| Crystal | Symmetry | System | Method | Remark | Result |
|---|---|---|---|---|---|
| hexagonal Hf (10-11)/tetragonal Ca$_4$As$_2$O (001) stack | - | - | ML-r2SCAN+rVV10 | this method failed a lab check | W$_{sep}$ 1.50 J/m² |
| film of Os (0001) on CdF$_2$ (111) | - | - | ML-r2SCAN+rVV10 | this method failed a lab check | W$_{sep}$ 0.97 J/m² |
| cubic Mo$_3$Si (110) contact on hexagonal AcBr$_3$ (10-10) | - | - | ML-r2SCAN+rVV10 with HSE06 band edges | this method failed a lab check | Φ$_{Bn}$ 1.24 eV |
| SrP$_5$ | Pnma | - | ML-r2SCAN | - | heat of formation -0.49 eV atom⁻¹ |
| cubic ScAuSn (110)/hexagonal WC (10-11) stack, lattice match 4 | - | - | ML-r2SCAN+rVV10 | this method failed a lab check | W$_{sep}$ 3.09 J/m² |
| Ga$_2$SiO$_5$ | I4$_1$/amd | - | ML-r2SCAN | - | ε$_s$ 11.2 |
| film of V (110) on HfSiO$_4$ (100) | - | - | ML-r2SCAN+rVV10 | this method failed a lab check | W$_{sep}$ 1.78 J/m² |
| Ga7Ge9Te8 | R3m | (10-11) surface | ML-r2SCAN | - | E$_{vac}$ − E$_F$ 4.72 eV |
| LuCl$_3$O$_{12}$ | P6$_3$/m | - | ML-r2SCAN | - | electron effective mass m* 0.98 m_e |
| C14H13CoNO7 | P-1 | - | ML-r2SCAN+rVV10 | - | bulk modulus 25.9 GPa |
| Li4FeRh5O11 | P63/mmc | - | ML-r2SCAN+U | - | predicted energy gap 0.93 eV |
| RbTlZnSe2S | Amm2 | - | ML-r2SCAN+rVV10 | - | effective hole mass 0.94 m_e |
| Ta$_2$Ba$_{22}$Te$_7$O$_{48}$ (10-11) | R-3 | - | ML-r2SCAN | - | surface formation energy 0.78 J/m² |
| Fe$_2$ZrTb (111) | P4/mmm | - | ML-r2SCAN | - | surface formation energy 1.30 J/m² |
| C20H32CdN4O6S2 | P-1 | - | ML-r2SCAN+rVV10 | - | electron effective mass m* 9.9 m_e |
| AlP/GaSb interface, strained to GaSb (001) | - | - | ML-HSE06 + SOC | this method failed a lab check | valence band discontinuity ΔE$_v$ (positive if higher in AlP) -1.00 eV |